Every entry in this file is a machine-learned estimate of what the listed functional would return, not a calculated or measured result. Some random noise has been added.

This section concerns an extra Ti atom between lattice sites where NiGe meets Si(001) (remark: an idealized interface), whose interfacial dopant segregation energy in surrogate r2SCAN is -1.98 eV.
System: a single Li interstitial at the RhGa/Si(111) interface (remark: an idealized interface); functional: surrogate r2SCAN; dopant segregation energy (best interface site relative to the semiconductor interior, negative if the interface is preferred): -1.39 eV.
Q: What is the surrogate r2SCAN segregation energy (minimum dopant energy over interface sites minus its energy within the semiconductor) for Pd at an interstitial site located at the Si(001)/Ta2B boundary (remark: an idealized interface)? A: -1.57 eV.
Checked the surrogate r2SCAN segregation energy (final minus initial energy as the dopant leaves the semiconductor interior for the best interface site) for an extra Sc atom between lattice sites located at the SiGe(001)/W boundary (remark: an idealized interface) and got -3.0 eV.
Estimated dopant segregation energy (positive if the dopant prefers the semiconductor interior to every interface site) for the ScGe/Ge(001) heterointerface hosting the N-on-Ge substitution (remark: an idealized interface) (surrogate r2SCAN): -3.8 eV.
The interfacial dopant segregation energy obtained with surrogate r2SCAN for the N interstitial at the interface of In on Si(110) (remark: an idealized interface) is -1.4 eV.
In this work, the best-site segregation energy (interface minus semiconductor interior) for an interstitial Ti atom sitting between the Ni3Ge (Cu3Au type) film and the Si(110) surface (remark: an idealized interface) at the surrogate r2SCAN level is -1.9 eV.
The surrogate r2SCAN result for the interfacial segregation energy (energy at the preferred interface site, taking the semiconductor interior as zero) of the PdGa5/Si(110) heterointerface hosting interstitial Ru (remark: an idealized interface) is -2.3 eV.
The surrogate r2SCAN data give the interface segregation energy for substitutional C sitting between the La film and the Ge(001) surface (remark: an idealized interface) as about -1.8 eV.
System: Mo3Si on Ge(110) with an extra Zr atom between lattice sites at the interface (remark: an idealized interface); functional: surrogate r2SCAN; interfacial dopant segregation energy: -3.4 eV.
The predicted segregation energy per atom (most stable interface position minus a position inside the semiconductor) for one Ni atom in an interstitial position at the interface between Tl and Si(001) (remark: an idealized interface), using surrogate r2SCAN, is -0.6 eV.
In surrogate r2SCAN, the minimum segregation energy (interface minus semiconductor interior, at the most favourable site) associated with the C-on-Si substitution at the junction of amorphous ZrO1.71N0.19 and SiGe3(001) (remark: an idealized interface; a learned potential made the glass) is about -0.94 eV.
The table lists the surrogate r2SCAN segregation energy per dopant atom for Pt at an interstitial site at the boundary between Si(001) and a film of YAs (remark: an idealized interface) as about -2.2 eV.
For the S interstitial where Rh2Ge meets Si(001) (remark: an idealized interface), the interfacial dopant segregation energy expected from surrogate r2SCAN is -2.1 eV.
For the interface segregation energy (referenced to the dopant inside the semiconductor, negative if the best interface site attracts it) of Nb at an interstitial site at the interface that Ge(001) forms with Nb5Si3 (relaxed from COD 1528784) (remark: an idealized interface), surrogate r2SCAN yields -3.01 eV.
Note that the surrogate r2SCAN segregation energy per atom (most stable interface position minus a position inside the semiconductor) for the Mg_Si substitutional defect at the boundary between SiGe(001) and a film of BeCu (remark: an idealized interface) is -1.2 eV.
For substitutional P on the Ge site at the interface between Sc5Si3 and Ge(001) (remark: an idealized interface), surrogate r2SCAN gives the segregation energy (final minus initial energy as the dopant leaves the semiconductor interior for the best interface site) as -2.10 eV.
Next is an interface between ScPt3 and Si(001) containing the Li_i defect (remark: an idealized interface), where surrogate r2SCAN puts the bulk-to-interface transfer energy (dopant energy at the best interface site minus that in the semiconductor) at -0.9 eV.
